Estimated by a model fitted to DFT

TiAl3(001) grown on Co2MnGa(100) by ML-estimated r2SCAN+rVV10 => work of separation 5.4 J/m²
P63/mmc Pt2B(10-10) on Pm-3m SrHg(100) by ML-estimated r2SCAN+rVV10 => work of separation 2.6 J/m²
Mo(100) grown on CoSi2(110) by ML-estimated r2SCAN+rVV10 => work of separation 4.5 J/m²
Cu(111) grown on Ag3PS4(010) by ML-estimated r2SCAN+rVV10 (remark: this method failed a lab check: work of separation) => work of separation 1.3 J/m²